Surrogate-model predictions

With ML-predicted DFT-r2SCAN, we obtain for Si-vacancy-assisted migration of Si-site Fe in Si (q=+3) a migration barrier of 1.51 eV.